Surrogate-model predictions

ML-estimated HSE06 gives a K atom at an interstitial site beside Zn in place of one Ga atom in zinc-blende GaAs (space group F-43m) a pair binding energy for a Fermi level at mid-gap of 0.42 eV.

ML-estimated HSE06 gives a vacancy left by a missing S atom and one Al atom in place of a host W atom side by side in 2H-WS2 (space group P63/mmc) a binding energy (attraction positive) for Al_W(-1) + v_S(0) → Al_W–v_S(-1) of 0.42 eV.

ML-estimated HSE06 predicts that boron in place of one hafnium atom paired with yttrium in place of one hafnium atom in ferroelectric orthorhombic HfO2 (remark: shallow levels aren't counted) has a transition level above valence band (0/-2) of 1.43 eV.

estimated HSE06 gives S on O's site next to interstitial vanadium (V, which isn't a vacancy) in alpha-Al2O3 (space group R-3c) (remark: shallow levels aren't counted) a (+2/+1) charge transition level above the VBM of 4.16 eV.